ML-r2SCAN with HSE06 band edges gives RhSn<sub>2</sub>/GaAs(110) (remark: this method failed a lab check) an n-type Schottky barrier of 0.73 eV.
ML-r2SCAN+U predicts that FeIr3O6 (space group Cmmm) has a formation energy per atom of -0.96 eV/atom.
ML-r2SCAN+U gives Na<sub>6</sub>CoO<sub>4</sub> (space group Immm) a valence-band hole effective mass of 17.5 m0.
an ML model of a dielectric-dependent hybrid + spin-orbit coupling predicts that a Na<sub>0.5</sub>Ag<sub>0.5</sub>SbO<sub>3</sub>/CaHf<sub>0.25</sub>Sn<sub>0.75</sub>O<sub>3</sub> heterostructure, (001) orientation, at the in-plane lattice constant of Sr<sub>0.5</sub>Pb<sub>0.5</sub>Zr<sub>0.5</sub>Sn<sub>0.5</sub>O<sub>3</sub> (remark: this method failed a lab check) has a ΔE<sub>v</sub> (first layer relative to the second layer) of 1.12 eV.